Surrogate-model predictions

Calculations on a single Si vacancy in the first coordination shell of the Li interstitial in orthorhombic Si2N2O with ML-predicted HSE06 yield a binding energy of the -2 complex of 4.6 eV.
With surrogate r2SCAN, we obtain for interstitial vanadium diffusion in hexagonal lanthanum sesquioxide [P-3m1] (neutral) a migration barrier of 1.37 eV.
With ML-predicted HSE06, we obtain for O on C's site next to Sc on C's site in 4H-SiC [P63mc] (remark: shallow levels aren't counted) a transition level above valence band (0/-1) of 2.45 eV.
With ML-estimated HSE06, we obtain for Hf on Al's site next to S on O's site in α-Al2O3 (remark: shallow levels aren't counted) a +1/0 level relative to the VBM of 6.5 eV.
Calculations on F substituting for O and Se on the O sublattice on neighbouring sites in bixbyite Y2O3 with surrogate HSE06 (remark: shallow levels aren't counted) yield a location of ε(+3/+1) above the valence band edge of 1.11 eV.
Calculations on vacancy-mediated vanadium diffusion on the C sublattice in C (carbon) [Fd-3m] (diamond-cubic, -2 charge state) with surrogate r2SCAN yield a migration barrier of 7.1 eV.
Calculations on the nearest-neighbour configuration of the Mg-on-In substitution and Te occupying one O site in bixbyite In2O3 [Ia-3] with surrogate HSE06 (remark: shallow levels aren't counted) yield a ε(+5/+3) referenced to the valence band edge of 0.98 eV.
With estimated HSE06, we obtain for a complex of the Be_Hf substitutional defect and F at a site normally held by O at nearest-neighbour separation in HfO2 [Pca21] a reaction energy gain for Be_Hf(+1) + F_O(+1) → Be_Hf–F_O(+2) of 0.53 eV.
Calculations on As replacing an O atom next to Si at a Zr site in monoclinic ZrO2 with estimated HSE06 yield a complex binding energy with E_F at mid-gap of 1.64 eV.
Calculations on C on the Se site paired with a Se vacancy, q = 0 in ZnSe (zinc-blende) with estimated r2SCAN yield a hopping barrier for long-range diffusion of 1.96 eV.
Calculations on Cl on the N sublattice immediately neighbouring a single C interstitial in alpha-GaN with ML-estimated HSE06 (remark: shallow levels aren't counted) yield a ε(+3/+2) − E_V of 0.47 eV.
With ML-HSE06, we obtain for a complex of Ga substituting for Si and a Li atom occupying a Si site in silicon (remark: shallow levels aren't counted) a E(0/-1) − E_VBM of 0.57 eV.
With surrogate HSE06, we obtain for a C atom at an interstitial site next to a Cl_i interstitial in zinc-blende GaAs (remark: shallow levels aren't counted) a location of ε(0/-1) above the valence band edge of 0.91 eV.
With estimated r2SCAN, we obtain for Mo interstitial [+2] in CaF2 (fluorite-type) an energy barrier for diffusion (excluding formation) of 2 eV.
With ML-estimated HSE06, we obtain for Y replacing a Ge atom next to interstitial C in quartz-type GeO2 (remark: shallow levels aren't counted) an energy of the 0/-1 transition below the conduction band bottom of 1.39 eV.
With surrogate r2SCAN, we obtain for Zr_Ga + V_Ga complex, q = 0 in GaSb [F-43m] (zinc-blende) a diffusion barrier of 1.75 eV.